Estimated by a model fitted to DFT

NiSi₂ (110) (Fm3̄m)/In (110) (I4/mmm) by surrogate r2SCAN+rVV10 -> work of separation 1.24 J/m²
RhTe (101̄0) (P6₃/mmc)/Ti₃Al (0001) (P6₃/mmc) by surrogate r2SCAN+rVV10 -> work of separation 2.92 J/m²
Ta (111) (Im3̄m)/HfMo₂ (111) (Fd3̄m) by surrogate r2SCAN+rVV10 -> work of separation 5.47 J/m²
P42/mnm RuO2(110) on Fm-3m ZrN(100) by surrogate r2SCAN+rVV10 -> work of separation 3.65 J/m²